Properties predicted by machine learning for possibly hypothetical materials (not first-principles results).

Calculations on the lithium bismuth zinc oxide Li<sub>3</sub>BiZn<sub>2</sub>O<sub>6</sub> (C2/m) with ML-r2SCAN meta-GGA yield an estimated band gap E<sub>g</sub> of 1.98 eV.